Note: every value here is a machine-learned estimate of the named method's result; none was calculated or measured. Some random noise has been added.

Checked the ML-r2SCAN+rVV10 relaxed work of separation (impurity left on the energetically preferred surface) for a film of Cu (001) on TiSi-terminated Ti5Si3 (0001) (Mn5Si3 structure) with 1.0e15 atoms/cm² of silicon at the interface (remark: this method has passed no lab check, and failed one on pairs that react) and got 2.7 J/m².
ML-r2SCAN bulk-to-interface transfer energy (dopant energy at the best interface site minus that in the semiconductor) for the bismuth-on-Si substitution at the Nb4N5/Si (100) interface (remark: an idealized interface): -1.00 eV.
Within ML-r2SCAN, the bulk-to-interface segregation energy for the TiZrO4/Ge (100) heterointerface hosting scandium at an interstitial site (remark: an idealized interface; a learned potential made the glass) comes to -4.5 eV.
The ML-r2SCAN value of the relaxed separation energy per unit area for the Ni (001)/PdCoO2 (01-12) (delafossite structure) interface after the addition of silicon at an areal density of 10.9 nm^-2 (remark: not checked against measurements) is 2.75 J/m².
We consider the Sn (100)/Ti-terminated Ti5Si3 (0001) (Mn5Si3 structure) stack with 8.4 atoms of chlorine per square nanometre between the layers (remark: not checked against measurements), for which the ML-r2SCAN impurity-modified work of separation is 0.0 J/m².
For the interfacial work of separation (both surfaces relaxed, impurity retained by the one that binds it more strongly) for an interface holding 2.3 atoms/nm² of phosphorus between Rh (001) and Ti2N (111) (anti-rutile structure) (remark: this method has passed no lab check, and failed one on pairs that react), the ML-r2SCAN+rVV10 value is about 4.1 J/m².
The ML-HSE06 result for the binding energy of the complex for neutral pair from neutral constituents (> 0 is attractive) of the Si–Ni complex (SiB–NiB) in zinc blende BN is 0.50 eV.
Evaluating the trap binding energy (last interstitial only, all species neutral, positive if trapped) for the defect in α-germanium made by adding the Ti_i defect to a dopant-vacancy complex of composition Sb4V with ML-HSE06 gives 1.4 eV.
In the case of substitutional tin on the Si site at the interface between ZrVSi (relaxed from COD 9008332) and Si (100) (remark: an idealized interface), the interface segregation energy (lowest-energy interface site minus semiconductor bulk site) from ML-r2SCAN is 0.0 eV.
The ML-HSE06 prediction for the binding energy Eb for neutral defects (isolated defects minus complex) of a substitutional Ga impurity at the Cd site next to interstitial F in CdTe is 1.7 eV.
Property: segregation energy (best interface site versus semiconductor bulk, negative values favour pile-up); system: one beryllium atom in place of a host Si atom where Pd meets Si (100) (remark: an idealized interface); ML-r2SCAN value: about -1.78 eV.
ML-HSE06 puts the association energy for neutral defects (energy cost of separating the pair) for the As–S complex (As_Ge–S_Ge) in zinc-blende Si₀.₅Ge₀.₅ (No. 216, an ordered alloy) at 0.2 eV.
Checked the ML-HSE06 binding energy of the complex for neutral pair from neutral constituents (energy released on pairing) for the Ba–N complex (Ba(Ge)–N(Ge)) in diamond-cubic Ge and got 2.73 eV.
In the case of an interstitial scandium atom where NbIr meets Si (110) (remark: an idealized interface), the segregation energy (negative when the best interface site is more stable than a site inside the semiconductor) from ML-r2SCAN is about -2.8 eV.
The entry for the beryllium-hydrogen pair (Be<sub>Si</sub>–H<sub>Si</sub>) in elemental silicon (Si) records the ML-HSE06 binding energy (energy cost of separating the pair) for neutral pair from neutral constituents as 1.6 eV.
According to ML-r2SCAN, the work of separation for a layer of Cd (0001) on a substrate of TiO2-terminated BaTiO3 (001) (cubic perovskite structure) with oxygen at 3.2 atoms per nm² sandwiched between them (remark: not checked against measurements) equals 0.4 J/m².
